Machine-learning estimates, not calculations

{"compound": "SiC", "space_group": "F-43m", "system": "Nb migration by the interstitial mechanism, 3C, charge +2", "method": "ML-r2SCAN", "migration barrier [eV]": 2.09}
{"compound": "ZrO2", "space_group": "P21/c", "system": "Cr migration by the interstitial mechanism, monoclinic, charge +1", "method": "estimated r2SCAN", "migration barrier [eV]": 2.74}